Machine-learning estimates, not calculations

| compound | functional | interfacial work of separation [J m⁻²] |
|---|---|---|
| Y2C3(100)/CuAl(001) stack | surrogate r²SCAN+rVV10 | 2.66 |